Learned estimates of DFT results.

With ML-r²SCAN, we obtain for cubic B<sub>12</sub>Ti (#225) a vib. free energy (600 K) of 65 meV per atom.